{"formula": "CeSc3S6 (cerium scandium sulfide)", "sg": "P2_1/m, #11", "case": "(30-1) slab, from the bulk band edges", "xc": "ML-r²SCAN", "valence band maximum below the vacuum level [eV]": 5.22}
{"formula": "P3LuS6", "sg": "R-3", "case": "Lu on P's site", "xc": "ML-r²SCAN with HSE06 band edges", "remark": "further charges may be stable", "acceptor level (0/-) above Ev [eV]": 2.41}
{"formula": "RbLaO2(10-14) grown on Bi2O2Se(112), lattice match 2", "xc": "ML-r²SCAN+rVV10 with HSE06 band edges", "VBO (film relative to the substrate) [eV]": -1.00}
{"formula": "Be3Sn2P4S", "sg": "F222", "xc": "ML-HSE06", "estimated energy band gap [eV]": 1.57}
{"formula": "BaZn2F6 (barium zinc fluoride)", "sg": "P-31m, #162", "xc": "ML-HSE06", "estimated energy band gap [eV]": 7.06}
{"formula": "non-crystalline Si–Sb–Te–S (4 at.% Si, 22 at.% Sb, 16 at.% Te and 58 at.% S)", "xc": "ML-r²SCAN+D3", "remark": "a learned potential made the glass", "formation energy per atom [eV per atom]": -0.14}
{"formula": "Mg-Nb-Zn-Cu compound MgNbZn2Cu4", "sg": "Fddd, #70", "xc": "ML-r²SCAN", "bulk modulus B [GPa]": 128}
{"formula": "K2LiInAs2 (potassium lithium indium arsenide)", "sg": "Cmce, #64", "case": "(001) slab", "xc": "ML-r²SCAN", "E_surf [J m-2]": 0.38}